Learned estimates of DFT results for real and hypothetical materials

crystal, symmetry, case, functional, result
LaPd2Ni4, C2/m, -, ML-DFT-r2SCAN, daylight transmittance of a 10 nm film 23.0 %
La2Pd17, R-3m, -, ML-DFT-r2SCAN, "minimum principal-axis bare plasma energy ħω_p,min 2.54 eV"
Ni2GaAl2, P3m1, -, ML-DFT-r2SCAN, imaginary part of the dielectric constant due to interband transitions at 3 eV 12.7
RbCl2F, P4/mmm, -, ML-r²SCAN + SOC, linear-in-k valence-band spin-splitting parameter 0.0000 eV Å
Y2Fe4CuAs3, P-4m2, -, ML-DFT-r2SCAN, speed of longitudinal sound waves 5.06 km s⁻¹
NiAlGeTe4, I-4, T/K = 300, ML-r²SCAN+rVV10, median MFP of heat-carrying phonons 48 nm
ZnMn3Ir4, C2/m, -, ML-DFT-r2SCAN, N(EF) including spin-orbit coupling 0.595 per eV per atom
Mg6HfS8, Fm-3m, T/K = 300, ML-DFT-r2SCAN, lattice thermal conductivity at a grain size of 100 nm 2.56 W/(m K)
BaSb2(P2O7)2, P-1, -, ML-r²SCAN shifted to the HSE06 gap, reciprocal dispersive power 41.9
RbNaZrSe3, C2/c, -, ML-r²SCAN + SOC, r2SCAN gap with SOC 1.76 eV
ScRhGa2, Cmcm, -, ML-DFT-r2SCAN, imaginary part of the dielectric constant due to interband transitions at 3 eV 12.8
Sc6Ir2Ga, Immm, -, ML-DFT-r2SCAN, imaginary part of the dielectric constant due to interband transitions at 0.5 eV 62